A fitted model's guesses:

crystal  symmetry  case  theory  remark  mid-gap defect formation energy in the most favourable chemical-potential limit [eV]
RuTaLi7Rb2O10  P1  point defect Mg_{i}  an ML model of the study of a defect (r2SCAN, against HSE06's band edges, with one trapped carrier's self-interaction removed)  further charges may be stable  1.59